At the ML-r2SCAN level, rhombohedral Re4Tc (02-21) (space group R-3m) shows an electron work function of 4.66 eV.